At the ML-r2SCAN+rVV10 level, NiHg6Te6Pd4 (Imm2) shows a reflectance (450 nm) of 44.0 %. According to ML-r²SCAN, NbZrIr2S2 (Imm2) has a permittivity at 633 nm (ε1) of 12.5. According to ML-r²SCAN, Sr3CuTe2O9 (P-3m1) has a transverse sound speed of 2.88 km/s. According to ML-r2SCAN+rVV10, Ca2ZnGe2O7 (P-1) has a Young's modulus of 95 GPa. According to ML-r2SCAN + SOC, Li4TaAs3O12 (R3) has a conduction spin splitting of 3.0 meV. At the ML-r²SCAN level, Pd2Au6Ga intermetallic (P4_2/mnm) shows a reflectance (650 nm) of 67.2 %. At the ML-r2SCAN+rVV10 level, ordered BiSe0.5S2.5 (Cmcm) shows a predicted least direct gap with spin-orbit coupling of 0.64 eV. According to ML-r²SCAN, VIr7 intermetallic (Fm-3m) has a vibrational free energy (50 K) of 28.2 meV/atom.